These notes report only estimates from a machine-learned model of what the named methods would give, not calculations or measurements. Some random noise has been added.

Our surrogate HSE06 estimate of the association energy (energy released on pairing, with all species neutral) for Ge (Fd-3m) with a single Ag interstitial sitting right next to a single Au interstitial is 1.2 eV.
If surrogate HSE06 is used for a single C atom replacing Ge adjacent to substitutional Zr on the Ge site in SiGe (F-43m), the resulting pairing energy (isolated neutral defects minus neutral pair, positive if bound) is about 0.7 eV.
Going by surrogate HSE06, the pair binding strength (energy by which the neutral pair lies below its separate neutral constituents) for an interstitial S atom as a nearest neighbour of Mn substituting for Ge in SiGe, ordered as zinc blende (the real alloy is random) should be 1.9 eV.
What does surrogate HSE06 give for the complex binding energy (sum of the two neutral formation energies minus that of the neutral pair) of SiGe, ordered as zinc blende (the real alloy is random) containing Ba on the Si sublattice and the P_Ge substitutional defect as nearest neighbours? 1.89 eV.
Surrogate r2SCAN predicts the work of adhesion (energy per area to part the interface into relaxed surfaces, leaving the impurity where the energy is lower) for Pd(001) on PbF2(111) (fluorite structure) with 0.92 ML of B between them (remark: not checked against measurements) to be 0.3 J/m².
Entry for the first-neighbour pair formed by a single N interstitial and interstitial vanadium in GeO2 (P42/mnm): surrogate HSE06 defect-pair binding energy (all species neutral, positive for attraction) = about 4.0 eV.
The surrogate r2SCAN+rVV10 result for the relaxed interfacial work of separation of the Ni(001)/PtCoO2(01-12) (delafossite structure) stack with S at a coverage of 0.86 ML between the layers (remark: this method has passed no lab check, and failed one on pairs that react) is 1.06 J/m².
For the interstitial trapping energy (energy before capture minus energy after, neutral charge states throughout) for the vacancy-dopant cluster N3V in Si with O at an interstitial site attached, the surrogate HSE06 value is about 0.8 eV.
The entry for an interstitial Hf atom paired with Cl substituting for O at nearest-neighbour distance in bixbyite Sc2O3 records the surrogate HSE06 binding energy (drop in energy from two distant neutral defects to one neutral pair) as -1.16 eV.
For the relaxed film-substrate work of separation of rock salt-type LiF(110) coated with In(101), with an amount of Si equivalent to 0.50 ML at the boundary (remark: not checked against measurements), surrogate r2SCAN yields 0.3 J/m².
In surrogate HSE06, the binding energy (neutral pair relative to its separate neutral parts, positive if bound) associated with Co substituting for Te adjacent to a single Te vacancy in monolayer MoTe2 is 1.06 eV.
